Estimates, from a fitted model

Columns: ML-estimated high-frequency relative permittivity; ML-estimated volume per atom [Å³/atom]
TaAl(BaO3)2 | 4.18, 12.8
Eu0.91Sr0.09O | 7.0, 17.2
YbFe3Cl4O4 | 4.12, 17.6
FeV(TeO4)2 | 5.3, 13.2
Y2Zr2O7 | 4.20, 13.1
CuI2 | 6.9, 32
Sr3As2O6 | 3.37, 16.7
InAg2Cl5 | 3.40, 24
V2S5 | 9.8, 18.3
Rb0.5K0.5I | 2.66, 47
Sr0.75Ca0.25Ti4Cu3O12 | 6.4, 10.2
Na3Sb5S9 | 7.3, 25
Zn2I0.67Br0.33N | 4.87, 19.5
Al0.6In0.4N | 4.86, 12.2
Co2O3 | 8.2, 9.0
Pb1.83Mg0.1Nb1.9O6.39 | 5.8, 14.1
SrLaDyO4 | 4.03, 15.8
Eu0.91Ba0.09O | 7.1, 17.5
SrErAgO3 | 4.30, 15.9
Zn2AsF9 | 2.06, 12.4
SiN0.2O1.8 | 2.31, 13.6
SrCo2O4 | 5.1, 11.8
O7Br6 | 3.82, 21
LuBr3 | 3.45, 33
CsYS2 | 4.57, 29
EuAl2F8 | 1.82, 13.5
Sm2NiO4 (I4/mmm, No. 139) | 4.77, 12.6
K6Fe2P2Pd9O19 | 4.29, 15.1
Zn2C | 9.7, 11.8
SeO | 4.50, 18.8
Zn2Ge | 17.8, 18.0
NiBF5 | 1.92, 11.5